Estimates from a network trained on simulations for possibly hypothetical materials (not simulated directly)

[an ML model of the study of a defect (r2SCAN, against HSE06's band edges)] Sn2O(SO4) (space group P-421c), interstitial H (remark: further charges may be stable): defect's formation energy in mid-gap, under the growth that favours it = 1.45 eV
[ML-r2SCAN+rVV10 with HSE06 band edges] MgTeSbP (space group Cc, no. 9), Ge-on-P substitution (GeP), Δμ at the growth limit of lowest defect ΔHf (remark: further charges may be stable): formation energy with Fermi level in mid gap = 0.97 eV
[ML-r2SCAN with HSE06 band edges] Al6V2Ge6H2Pb3O30 (space group P-1), O vacancy, in the growth that favours it most (remark: further charges may be stable): formation energy with Fermi level in mid gap = 1.85 eV
[ML-r2SCAN+rVV10 with HSE06 band edges] copper niobium selenide Cu3NbSe4 (space group I-42m, no. 121), Se self-interstitial (Se_i), Δμ at the growth limit of lowest defect ΔHf (remark: further charges may be stable): formation energy with Fermi level in mid gap = 1.80 eV
[ML-r2SCAN+rVV10 with HSE06 band edges] titanium sulfide TiS2 (space group P-3m1, no. 164), vanadium-on-Ti substitution, Δμ at the growth limit of lowest defect ΔHf (remark: further charges may be stable): formation energy with Fermi level in mid gap = 0.37 eV
[ML-r2SCAN with HSE06 band edges] gallium vanadium oxide GaVO4 (space group P312, no. 149), Ga self-interstitial (Ga_i), Δμ at the growth limit of lowest defect ΔHf (remark: further charges may be stable): formation energy with Fermi level in mid gap = 1.43 eV
[ML-r2SCAN+rVV10 with HSE06 band edges] ordered Ba0.8Ca0.2Te (space group R-3m, no. 166), K-on-Ba substitution (KBa), Δμ at the growth limit of lowest defect ΔHf (remark: further charges may be stable): formation energy with Fermi level in mid gap = -0.12 eV
[ML-r2SCAN with HSE06 band edges] ZnSc2Te4 spinel, Sc self-interstitial (Sc_i), Δμ at the growth limit of lowest defect ΔHf (remark: further charges may be stable): formation energy with Fermi level in mid gap = 0.38 eV
[ML-r2SCAN with HSE06 band edges] IrSbP (space group P21/c, no. 14), N-on-P substitution (NP), Δμ at the growth limit of lowest defect ΔHf (remark: further charges may be stable): formation energy with Fermi level in mid gap = 3.05 eV
[ML-r2SCAN with HSE06 band edges] Y3AlO6 (space group Cmc21), Cl on O's site, in the growth that favours it most (remark: further charges may be stable): formation energy with Fermi level in mid gap = 1.02 eV
[an ML model of the study of a defect (r2SCAN, against HSE06's band edges)] strontium hafnium oxide Sr2HfO4 (space group P42/ncm, no. 138), La-on-Hf substitution (LaHf) (remark: further charges may be stable): defect's formation energy in mid-gap, under the growth that favours it = 1.07 eV
[ML-r2SCAN with HSE06 band edges] magnesium vanadium oxide Mg2V2O7 (space group C2/m, no. 12), Mg self-interstitial (Mg_i), Δμ at the growth limit of lowest defect ΔHf (remark: further charges may be stable): formation energy with Fermi level in mid gap = 0.01 eV